Output of a DFT surrogate:

ML-r2SCAN+rVV10 run on amorphous Si18Se20In47Te15 (remark: a learned potential made the glass) finished: density (d) = 5.5 g cm⁻³